Sr0.5Pb0.5SnO3/Ba0.5Sr0.5Hf0.75Ti0.25O3 interface, (001) orientation, at the in-plane lattice constant of Sr0.5Pb0.5Hf0.75Ti0.25O3 / an ML model of a dielectric-dependent hybrid with spin–orbit coupling (remark: this method failed a lab check) / valence band discontinuity ΔE_v (positive if higher in Sr0.5Pb0.5SnO3) 0.71 eV
silver niobate/K0.5Na0.5NbO3 interface, (001) orientation, at the in-plane lattice constant of SrTiO3 / an ML model of a dielectric-dependent hybrid with spin–orbit coupling (remark: this method failed a lab check) / valence band discontinuity ΔE_v (positive if higher in AgNbO3) 0.86 eV
β-Al0.75In0.25GaO3/β-Al0.75In0.5Ga0.75O3 interface, (−201) orientation, at the in-plane lattice constant of β-Ga2O3 / an ML model of a dielectric-dependent hybrid with spin–orbit coupling (remark: this method failed a lab check) / valence band discontinuity ΔE_v (positive if higher in β-Al0.75In0.25GaO3) -0.26 eV
K0.5Ag0.5TaO3/Sr0.5Pb0.5Zr0.75Ti0.25O3 interface, (001) orientation, at the in-plane lattice constant of LaScO3 / an ML model of a dielectric-dependent hybrid with spin–orbit coupling (remark: this method failed a lab check) / valence band discontinuity ΔE_v (positive if higher in K0.5Ag0.5TaO3) -0.71 eV
β-Al0.25Ga1.75O3/β-Ga2O3 on β-Al0.25In0.5Ga1.25O3(010) / an ML model of a dielectric-dependent hybrid with spin–orbit coupling (remark: this method failed a lab check) / valence band discontinuity ΔE_v (positive if higher in β-Al0.25Ga1.75O3) 0.03 eV
SrGeO3/Ba0.5Pb0.5Zr0.75Ti0.25O3 on K0.5Ag0.5NbO3(001) / an ML model of a dielectric-dependent hybrid with spin–orbit coupling (remark: this method failed a lab check) / valence band discontinuity ΔE_v (positive if higher in SrGeO3) -0.63 eV
K0.5Na0.5TaO3/lead metastannate interface, (001) orientation, at the in-plane lattice constant of SrHfO3 / an ML model of a dielectric-dependent hybrid with spin–orbit coupling (remark: this method failed a lab check) / valence band discontinuity ΔE_v (positive if higher in K0.5Na0.5TaO3) -0.40 eV
β-(Al0.375Ga0.625)2O3/β-(Al0.75Ga0.25)2O3 interface, (010) orientation, at the in-plane lattice constant of β-Al0.5Ga1.5O3 / an ML model of a dielectric-dependent hybrid with spin–orbit coupling (remark: this method failed a lab check) / valence band discontinuity ΔE_v (positive if higher in β-Al0.75Ga1.25O3) 0.15 eV
LaAl0.75Sc0.25O3/Ba0.5Sr0.5TiO3 interface, (001) orientation, at the in-plane lattice constant of NdScO3 / an ML model of a dielectric-dependent hybrid with spin–orbit coupling (remark: this method failed a lab check) / valence band discontinuity ΔE_v (positive if higher in LaAl0.75Sc0.25O3) -0.31 eV
β-(Al0.75In0.25)2O3/β-Al0.5In0.25Ga1.25O3 interface, (−201) orientation, at the in-plane lattice constant of β-Ga2O3 / an ML model of a dielectric-dependent hybrid with spin–orbit coupling (remark: this method failed a lab check) / valence band discontinuity ΔE_v (positive if higher in β-Al1.5In0.5O3) -0.21 eV
β-Al0.5In0.5GaO3/β-Al1.25In0.5Ga0.25O3 interface, (010) orientation, at the in-plane lattice constant of β-Ga2O3 / an ML model of a dielectric-dependent hybrid with spin–orbit coupling (remark: this method failed a lab check) / valence band discontinuity ΔE_v (positive if higher in β-Al0.5In0.5GaO3) 0.35 eV
Ca0.5Pb0.5TiO3/barium titanate interface, (001) orientation, at the in-plane lattice constant of KTaO3 / an ML model of a dielectric-dependent hybrid with spin–orbit coupling (remark: this method failed a lab check) / valence band discontinuity ΔE_v (positive if higher in Ca0.5Pb0.5TiO3) 1.00 eV
CaHfO3/SrSnO3 on SrHfO3(001) / an ML model of a dielectric-dependent hybrid with spin–orbit coupling (remark: this method failed a lab check) / valence band discontinuity ΔE_v (positive if higher in CaHfO3) 0.24 eV
calcium stannate/Ba0.5Sr0.5Zr0.75Sn0.25O3 interface, (001) orientation, at the in-plane lattice constant of KTa0.75Nb0.25O3 / an ML model of a dielectric-dependent hybrid with spin–orbit coupling (remark: this method failed a lab check) / valence band discontinuity ΔE_v (positive if higher in CaSnO3) -0.27 eV
Sr0.5Pb0.5SnO3/BiAlO3 interface, (001) orientation, at the in-plane lattice constant of Ba0.5Sr0.5TiO3 / an ML model of a dielectric-dependent hybrid with spin–orbit coupling (remark: this method failed a lab check) / valence band discontinuity ΔE_v (positive if higher in Sr0.5Pb0.5SnO3) 0.04 eV
β-Al1.25In0.5Ga0.25O3/β-Al0.75In0.25GaO3 interface, (001) orientation, at the in-plane lattice constant of β-Y0.5Ga1.5O3 / an ML model of a dielectric-dependent hybrid with spin–orbit coupling (remark: this method failed a lab check) / valence band discontinuity ΔE_v (positive if higher in β-Al1.25In0.5Ga0.25O3) -0.08 eV
strontium hafnate/potassium niobate interface, (001) orientation, at the in-plane lattice constant of BaSnO3 / an ML model of a dielectric-dependent hybrid with spin–orbit coupling (remark: this method failed a lab check) / valence band discontinuity ΔE_v (positive if higher in SrHfO3) -0.68 eV
sodium tantalate/Ba0.5Sr0.5TiO3 interface, (001) orientation, at the in-plane lattice constant of SrTiO3 / an ML model of a dielectric-dependent hybrid with spin–orbit coupling (remark: this method failed a lab check) / valence band discontinuity ΔE_v (positive if higher in NaTaO3) -0.65 eV
Na0.5Ag0.5SbO3/AgNbPo3 interface, (001) orientation, at the in-plane lattice constant of LSAT / an ML model of a dielectric-dependent hybrid with spin–orbit coupling (remark: this method failed a lab check) / valence band discontinuity ΔE_v (positive if higher in Na0.5Ag0.5SbO3) -0.26 eV
K0.5Na0.5TaO3/BaTi0.25Ge0.75O3 interface, (001) orientation, at the in-plane lattice constant of SrTiO3 / an ML model of a dielectric-dependent hybrid with spin–orbit coupling (remark: this method failed a lab check) / valence band discontinuity ΔE_v (positive if higher in K0.5Na0.5TaO3) -0.45 eV
K0.5Ag0.5Ta0.5Nb0.5O3/PbZr0.25Ti0.75O3 interface, (001) orientation, at the in-plane lattice constant of YInO3 / an ML model of a dielectric-dependent hybrid with spin–orbit coupling (remark: this method failed a lab check) / valence band discontinuity ΔE_v (positive if higher in K0.5Ag0.5Ta0.5Nb0.5O3) -0.66 eV
PbSn0.5Ti0.5O3/lead metastannate interface, (001) orientation, at the in-plane lattice constant of SrZr0.5Sn0.5O3 / an ML model of a dielectric-dependent hybrid with spin–orbit coupling (remark: this method failed a lab check) / valence band discontinuity ΔE_v (positive if higher in PbSn0.5Ti0.5O3) 0.19 eV
silver niobate/strontium zirconate interface, (001) orientation, at the in-plane lattice constant of LaLuO3 / an ML model of a dielectric-dependent hybrid with spin–orbit coupling (remark: this method failed a lab check) / valence band discontinuity ΔE_v (positive if higher in AgNbO3) 1.18 eV
Sr0.5Pb0.5Hf0.75Ge0.25O3/Ba0.5Ca0.5Hf0.25Sn0.75O3 on BaTiO3(001) / an ML model of a dielectric-dependent hybrid with spin–orbit coupling (remark: this method failed a lab check) / valence band discontinuity ΔE_v (positive if higher in Sr0.5Pb0.5Hf0.75Ge0.25O3) 1.48 eV